Machine-learning estimates, not calculations

When Al at a site normally held by Hf paired with one O atom in an interstitial position at nearest-neighbour distance in monoclinic HfO2 is calculated with ML-HSE06, the binding energy (positive if they attract) (Al_Hf(-1) + O_i(+2) → Al_Hf–O_i(+1)) is 1.69 eV.

When P on Y's site next to S on O's site in cubic Y2O3 in Ia-3 is calculated with ML-predicted HSE06 (remark: shallow levels aren't counted), the ε(0/-2) referenced to the valence band edge is 4.63 eV.

We ran ML-estimated r2SCAN on the -1 state of mobile interstitial Br in GaSb in F-43m (zinc-blende) and found that its activation energy for migration is 1.12 eV.

We ran surrogate r2SCAN on the Ru_Si-V_Si pair in the 0 charge state in silicon and found that its hopping barrier for long-range diffusion is 1.76 eV.